Estimates only: a machine-learned model predicted what each named method would give, and no value below is a calculation or measurement. Some random noise has been added.

Using ML-estimated HSE06, we find that the stepwise interstitial binding energy for the defect in silicon made by adding the Mn_i defect to a cluster of two S substituted next to a vacancy (remark: all defects neutral) is 2.0 eV.
[ML-estimated HSE06] The neutral complex binding energy for an interstitial Fe atom directly beside one Be atom in place of a host Si atom in SiGe (F-43m) is 2.0 eV.
Using ML-estimated HSE06, we find that the total cluster binding energy for a vacancy whose nearest neighbours include three Sb and one Zn in silicon (remark: all defects neutral) is 6.7 eV.
System: SiGe, ordered as zinc blende (the real alloy is random) with one Cd atom in place of a host Si atom sitting right next to an extra F atom between lattice sites; functional: ML-estimated HSE06; pair binding energy (neutral charge states, negative if unbound): 0.91 eV.
For Al at a site normally held by Si and Zn on a host lattice site in adjacent positions in the Si lattice, the pair binding energy (energy of the isolated neutral defects minus that of the neutral pair) at the ML-estimated HSE06 level of theory is about 0.9 eV.
Going by ML-estimated HSE06, the pairwise binding energy for a substitutional Ga atom in the first coordination shell of Ni occupying one Si site in Si (remark: all defects neutral) should be about 0.48 eV.
Using ML-estimated HSE06, we find that the pair binding energy (neutral charge states, negative if unbound) for the W-on-Si substitution immediately neighbouring a single Bi atom replacing Si in SiGe, ordered as zinc blende (the real alloy is random) is 1.5 eV.
For the binding energy for interstitial Pd next to interstitial Ag in SiGe (F-43m) (remark: all defects neutral), the ML-estimated HSE06 value is about 0.8 eV.
Turning to Cu on the Ge sublattice directly beside interstitial Zn in SiGe, ordered as zinc blende (the real alloy is random) (remark: all defects neutral), the ML-estimated HSE06 pairwise binding energy amounts to 2.08 eV.
The ML-estimated HSE06 value of the defect-pair binding energy (all species neutral, positive for attraction) for Te occupying one Ge site paired with a substitutional Mg atom at nearest-neighbour distance in Ge is 2.37 eV.
In the case of a vacancy decorated with two Zn and two S on adjacent substitutional sites in silicon, the total binding energy (energy released on assembling the neutral cluster from isolated neutral defects) from ML-estimated HSE06 is about 8.7 eV.
Property: full dissociation energy (cost of separating the cluster into a vacancy and individual dopants, all neutral); system: a vacant site bordered by two Ga and one Sn in substitutional positions in Ge (Fd-3m); ML-estimated HSE06 value: 2.0 eV.
We report the ML-estimated HSE06 attachment energy (one extra neutral interstitial joining a neutral cluster, positive if bound) for the defect in Ge (Fd-3m) made by adding Ru at an interstitial site to a vacancy with two As on neighbouring lattice sites as about 3.1 eV.
For the association energy (energy released on pairing, with all species neutral) of Sc on a host lattice site and a substitutional Ru atom in adjacent positions in the silicon lattice, ML-estimated HSE06 yields 1.7 eV.
The ML-estimated HSE06 value of the pair binding energy (energy of the isolated neutral defects minus that of the neutral pair) for a single Al interstitial paired with Na substituting for Si at nearest-neighbour distance in Si is about 4.6 eV.
Question: For the Y-on-Ge substitution and interstitial Cl in adjacent positions in the germanium lattice (remark: all defects neutral), what is the defect-defect binding energy in ML-estimated HSE06? Answer: about 1.8 eV.
The ML-estimated HSE06 prediction for the defect-defect binding energy of the nearest-neighbour configuration of substitutional Co and one W atom in an interstitial position in germanium (remark: all defects neutral) is 2.4 eV.
ML-estimated HSE06 | the nearest-neighbour configuration of a single Bi atom replacing Ge and Ca occupying one Ge site in Ge (Fd-3m) (remark: all defects neutral) | pair binding energy | about 2.2 eV
